Machine-learning estimates, not calculations

{"compound": "zinc-blende CdTe", "space_group": "F-43m", "system": "nearest-neighbor pair of a carbon interstitial and a tungsten atom occupying a cadmium site", "method": "surrogate HSE06", "remark": "shallow levels aren't counted", "+1/0 level, VBM-referenced [eV]": 0.92}
{"compound": "SiGe, ordered as zinc blende (the real alloy is random)", "system": "B on Ge's site next to Mg on Si's site", "method": "surrogate HSE06", "remark": "shallow levels aren't counted", "thermodynamic -2/-3 level above the valence band [eV]": 0.87}
{"compound": "monoclinic HfO2", "system": "Fe occupying one Hf site as a nearest neighbour of Ti at a site normally held by Hf", "method": "ML-HSE06", "remark": "shallow levels aren't counted", "-2/-3 ionization level above the VBM [eV]": 4.26}
{"compound": "Hf0.5Zr0.5O2 in hafnia's polar orthorhombic form, with Hf and Zr in alternate (001) planes", "system": "Be on Zr's site next to C on O's site", "method": "ML-HSE06", "remark": "shallow levels aren't counted", "0/-4 ionization level above the VBM [eV]": 3.86}
{"compound": "3C-SiC", "system": "V_C vacancy beside antimony at a carbon site", "method": "surrogate HSE06", "remark": "shallow levels aren't counted", "+1/0 ionization level above the VBM [eV]": 2.12}
{"compound": "β-silicon nitride", "system": "vanadium at an interstitial site neighboring Mg replacing Si", "method": "ML-HSE", "remark": "shallow levels aren't counted", "ε(-/0) − Ev [eV]": 3.48}
{"compound": "cuprite Cu2O", "system": "Nb_Cu-H_i pair", "method": "ML-HSE06", "remark": "shallow levels aren't counted", "(+2/+1) level measured from the valence band maximum [eV]": 0.05}
{"compound": "θ-Al2O3", "space_group": "C2/m", "system": "Cl on O's site next to Hf on Al's site", "method": "ML-estimated HSE06", "remark": "shallow levels aren't counted", "transition level above valence band (+1/0) [eV]": 4.83}
{"compound": "cubic Y2O3", "space_group": "Ia-3", "system": "Ge_Y-Sb_Y complex", "method": "ML-estimated HSE06", "remark": "shallow levels aren't counted", "transition level above valence band (+1/-1) [eV]": 3.64}
{"compound": "germanium", "system": "nearest-neighbor pair of a C atom at an interstitial site and a Sb_Ge substitution", "method": "estimated HSE06", "remark": "shallow levels aren't counted", "ε(+1/0) referenced to the valence band edge [eV]": 0.43}
{"compound": "α-quartz SiO2", "space_group": "P3221", "system": "single Ba atom replacing Si immediately neighbouring Zr on the Si sublattice", "method": "ML-HSE06", "remark": "shallow levels aren't counted", "(+1/0) level measured from the valence band maximum [eV]": 1.07}
{"compound": "cubic BAs", "space_group": "F-43m", "system": "complex of arsenic on the boron site and a potassium atom at an interstitial site", "method": "ML-predicted HSE06", "remark": "shallow levels aren't counted", "energy of the +2/+1 transition above the valence band top [eV]": 0.57}